Neural-network predictions for possibly hypothetical materials:

We ran ML-r2SCAN+U on Cs2Co5Mo4O16F4 (P-1) and found that its transverse contraction ratio is 0.29.